Calculated results with some random noise added

{"formula": "HfO2", "sg": "Pca21", "case": "substitutional F on the O sublattice next to N on the O site", "xc": "approximate HSE06", "binding energy (positive if they attract) (F_O(+1) + N_O(+3) → F_O–N_O(+4)) [eV]": -0.55}
{"formula": "4H-SiC", "case": "P_C-S_C pair", "xc": "approximate HSE06", "position of the +2/+1 level above the VBM [eV]": 3.06}
{"formula": "θ-Al2O3", "case": "missing O atom beside the Al vacancy", "xc": "approximate HSE06", "neutral complex dissociation energy [eV]": 7.58}
{"formula": "2H-MoS2", "sg": "P63/mmc", "case": "nearest-neighbor pair of a vacancy on the S site and substitutional Cl on the S sublattice", "xc": "approximate HSE06", "remark": "Cl_S–v_S(+1) has its parts in two layers", "(+1/0) level measured from the valence band maximum [eV]": 0.53}
{"formula": "HfZrO4", "sg": "Pc", "case": "La atom occupying a Zr site next to an Y_Zr substitution, an ordered alloy", "xc": "approximate HSE06", "remark": "the host may rearrange around La_Zr–Y_Zr(+2); the host may rearrange around La_Zr–Y_Zr(+1)", "transition level for +2/+1 relative to the VBM [eV]": 0.12}
{"formula": "alpha-quartz SiO2", "case": "Sn_Si-V_O complex", "xc": "approximate HSE06", "remark": "the host may rearrange around Sn_Si–v_O(-2)", "transition level above valence band (-1/-2) [eV]": 6.64}
{"formula": "zinc-blende CdTe", "case": "1NN complex of an interstitial H atom with a single Ag atom replacing Cd", "xc": "approximate HSE06", "binding energy of the complex formed via Ag_Cd(-1) + H_i(+1) → Ag_Cd–H_i(0) [eV]": 1.26}